Within ML-r2SCAN+U and HSE06, LuCrAsO6 in P-1, triclinic is found to have a normal-incidence reflectivity from ε∞ of 0.129.

Within ML-r2SCAN+U and PBEsol+U, Pa3S5 in P2/c, monoclinic is found to have a normal-incidence reflectivity from ε∞ of 0.394.

Within ML-HSE06, CsCaB5H8S8 in Cmcm is found to have a normal-incidence reflectivity from ε∞ of 0.079.

Within ML-HSE06, BiTaO4 in Cmc21 is found to have a normal-incidence reflectivity from ε∞ of 0.148.

Within ML-HSE06, Na2BiF5 in P2_12_12_1, orthorhombic is found to have a normal-incidence reflectivity from ε∞ of 0.0430.

InSbSe3 in P2_1/m, monoclinic was studied in ML-HSE06, where its normal-incidence reflectivity from ε∞ equals 0.292.

LaCrAuO6 in P-31c, trigonal was studied in ML-r2SCAN+U and HSE06, where its normal-incidence reflectivity from ε∞ equals 0.172.

Within ML-HSE06, SrY2PtO5 in P4/mbm, tetragonal is found to have a normal-incidence reflectivity from ε∞ of 0.133.

CaNa6Br8 in R-3, rhombohedral was studied in ML-r²SCAN, where its normal-incidence reflectivity from ε∞ equals 0.0631.

Within ML-HSE06, sodium zinc phosphate in P2_1, monoclinic is found to have a normal-incidence reflectivity from ε∞ of 0.0459.

Within ML-HSE06, Ca2ZrTiO6 in P4mm, tetragonal is found to have a normal-incidence reflectivity from ε∞ of 0.113.

Sr8Sb4OF2 in I4/mmm was studied in ML-HSE06, where its normal-incidence reflectivity from ε∞ equals 0.194.

Within ML-r²SCAN, Cd3Pd2O7 in I4/mmm, tetragonal is found to have a normal-incidence reflectivity from ε∞ of 0.256.

Within ML-HSE06, Sr3LuRhO6 in P-1, triclinic is found to have a normal-incidence reflectivity from ε∞ of 0.114.

Within ML-r2SCAN+U and HSE06, Ca2YIn2Fe3HgO12 in P-1, triclinic is found to have a normal-incidence reflectivity from ε∞ of 0.134.

Within ML-HSE06, CaFe6O4(PO4)4 in P-1 is found to have a normal-incidence reflectivity from ε∞ of 0.103.